# A fitted model's guesses for materials that may not exist (not simulated directly)

ML-r2SCAN+rVV10 gives monoclinic Co2TeSe3 (C2/m) an estimated energy gap of 0.00 eV.
ML-r²SCAN predicts that monoclinic Na2Zr7N10 (P2_1/m) has an estimated energy gap of 1.30 eV.
ML-r²SCAN predicts that rhombohedral La3LuO6 (R3) has an estimated energy gap of 4.34 eV.
ML-r²SCAN predicts that rhombohedral La2LiRhO6 (R-3) has an estimated energy gap of 0.08 eV.
ML-r²SCAN gives tetragonal AlZnNi5Ge7Pd (I-4m2) an estimated energy gap of 0.00 eV.
ML-r²SCAN gives orthorhombic ZrRhZn2 (Pmmn) an estimated energy gap of 0.00 eV.
ML-r2SCAN+rVV10 gives hexagonal H11C18INF4 (P-62m) an estimated energy gap of 0.30 eV.
ML-r²SCAN predicts that monoclinic In2Ta2S5 (P2_1/c) has an estimated energy gap of 0.00 eV.
ML-r²SCAN predicts that cubic Sc3Ta2Ti7Zn6Pt10 (Fm-3m) has an estimated energy gap of 0.00 eV.
ML-r²SCAN predicts that orthorhombic Pt2AlIn (Imm2) has an estimated energy gap of 0.00 eV.
ML-r2SCAN+rVV10 predicts that C12H16Cl2N4O5 (P-1) has an estimated energy gap of 2.60 eV.
ML-r²SCAN gives orthorhombic CuNiPt4Rh6 (Cmmm) an estimated energy gap of 0.00 eV.